Within ML-r2SCAN, a (0 0 1)-oriented TaCo3 surface (Pmmn) is found to have an E_surf of 2.53 J/m².

The (10-11) surface of Zr7V2C9 (P-31m) was studied in ML-r2SCAN, where its E_surf equals 2.08 J/m².

Within ML-r2SCAN, the (010) surface of Ag2CdSnSe4 (Pmn21) is found to have an E_surf of 0.15 J/m².

Within ML-r2SCAN, a (0 0 1)-oriented Co4Ni3Cu surface (I4/mmm) is found to have an E_surf of 2.40 J/m².